Rough figures, taken from calculations and perturbed at random.

The approximate hybrid DFT (HSE06) E_bind (energy released on pairing) for neutral defects for B on Ga's site next to interstitial Ga in wurtzite GaN (P63mc) is 3.4 eV.
Next is a-Ti0.33Si0.67/Si (contact sample 2, dopant: In_Si, plane 2, site 1, NN: 4 Si), where approximate r2SCAN (VASP, relaxed, spin orbit: False) puts the bulk-to-site segregation energy at about -0.45 eV.
Our approximate DFT (r2SCAN) estimate of the migration energy along [0 1 0] for gallium-vacancy-assisted migration of gallium-site yttrium in β-Ga2O3 (C2/m, charge state -3) (remark: r2SCAN's barrier changed by +0.34 eV from the smaller supercell to the larger, so it may not be converged in the cell's size; In r2SCAN a form with the empty site further from the guest, or the host further rearranged, lies up to 0.2 eV below the lowest compact form) is about 1.8 eV.
For the bulk-to-site segregation energy of Al for Si in plane 3 (site 1, with 4 Si as neighbours) at a contact of amorphous Ti0.50Si0.50 on Si, sample 11, approximate HSE06 (Ansatz, unrelaxed, k points: 2) yields -1.0 eV.
According to approximate hybrid DFT (HSE06), the metastable (+1/0) defect level below the bottom of the conduction band for a carbon atom occupying an oxygen lattice site next to an yttrium atom occupying a hafnium lattice site in ordered Hf0.5Zr0.5O2 (Pc, an ordered alloy) equals 2.4 eV.
Our approximate hybrid DFT (HSE06) estimate of the energy of the highest saddle point for an impurity jump for carbon-vacancy-assisted migration of carbon-site antimony in diamond-cubic C (Fd-3m, charge state -1) (remark: r2SCAN's barrier changed by -0.91 eV from the smaller supercell to the larger, so it may not be converged in the cell's size) is 10.6 eV.
The relative energy of an interstitial in bulk germanium (main interface site as zero) for Li as an interstitial at the interface of Si0.5Ge0.5 on Ge(001) (1.55×10¹⁴ per cm²) (remark: the alloy is an ordered stand-in), according to approximate DFT (r2SCAN), is about 0.08 eV.
Evaluating the interfacial segregation energy relative to bulk AlN for Zn incorporated on Al or Ga sites at the AlN/GaN(0001) heterojunction interface (2.85×10¹⁴ per cm²) with approximate hybrid DFT (HSE06) gives -0.2 eV.
For reference, the approximate r2SCAN with HSE06 band edges p-SBH for the Mo3Ga/ZnS (110) metal-semiconductor junction (remark: this method failed its lab check) is about 2.55 eV.
